Output of a DFT surrogate for known or invented materials (not calculations).

* tetragonal IrNi2W (space group I-4m2): ML-r²SCAN Pugh's ratio B/G 2.43